Rough figures, taken from calculations and perturbed at random.

The entry for As_{i} diffusion in zincblende ZnS (q = +1) records the approximate DFT (r2SCAN) energy barrier for three-dimensional migration as about 1.1 eV.
System: Pd_{i} diffusion in zincblende ZnTe (q = 0); functional: approximate hybrid DFT (HSE06); energy barrier for three-dimensional migration: about 0.00 eV.
The approximate DFT (r2SCAN) number for the barrier to migration along the (0 0 1) plane of Cr_{i} diffusion in bulk 2H-WS2 (q = +1, unpaired electrons: 5) is about 0.03 eV.
The predicted barrier to migration along the (0 0 1) plane for Pt_{i} diffusion in rhombohedral YOF (q = +2) (remark: In r2SCAN the search met a form with two or more host atoms on other elements' sites, 2.5 eV under the path's top; The r2SCAN search in 96 sites also met a path whose top is at only about 2.0 eV), using approximate hybrid DFT (HSE06), is about 3.14 eV.
This section concerns Na_{i} diffusion in α-quartz GeO2 (q = +1) (remark: 1 of the search's elastic bands or relaxations gave no result, which could hide a lower path), whose Em along [0 0 1] in approximate DFT (r2SCAN) is about 0.08 eV.
System: Ru migration by the interstitial mechanism in GaAs (F-43m, zinc-blende, charge +2) (remark: At the highest saddle the closed shell isn't the lowest electronic state; If the spin changes on the way, to 2 unpaired electrons, the barrier in r2SCAN in the smaller cell could be as low as 1.29 eV; If the spin changes on the way, to 4 unpaired electrons, the barrier in r2SCAN in the smaller cell could be as low as 1.36 eV); functional: approximate DFT (r2SCAN); energy barrier for three-dimensional migration: 1.11 eV.
Turning to O_{i} diffusion in rocksalt ZrN, the approximate DFT (r2SCAN) energy barrier for three-dimensional migration amounts to about 2.47 eV.
For a system consisting of Al_{i} diffusion in α-quartz SiO2 (q = +3), the approximate DFT (r2SCAN) Em along [0 0 1] is 0.1 eV.
Property: energy barrier for three-dimensional migration; system: vacancy-assisted diffusion of substitutional N on O sites in bixbyite Y2O3 (q = -1) (remark: At the highest saddle the closed shell isn't the lowest electronic state); approximate hybrid DFT (HSE06) value: 2.87 eV.
The table lists the approximate DFT (r2SCAN) energy barrier for three-dimensional migration for W_{i} diffusion in fluorite-type CaF2 (q = +2) (remark: 4 of the search's elastic bands or relaxations gave no result, which could hide a lower path; r2SCAN's barrier changed by -0.58 eV from the smaller supercell to the larger, so it may not be converged in the cell's size; The program warned of excitonic_instability at the lowest form or on the highest hop, so an electronic state may not be the lowest; At the highest saddle the closed shell isn't the lowest electronic state) as about 3.56 eV.
If you need the energy barrier for three-dimensional migration for Au_{i} diffusion in diamond-cubic Ge (q = +1), approximate DFT (r2SCAN) gives 0.4 eV.
Our approximate hybrid DFT (HSE06) estimate of the energy barrier for three-dimensional migration for Zn_{i} diffusion in zincblende BN (q = +2) is about 1.40 eV.
Note that the approximate DFT (r2SCAN) energy barrier for three-dimensional migration for Fe_{i} diffusion in diamond-cubic C (q = +1, unpaired electrons: 1) is about 1.37 eV.
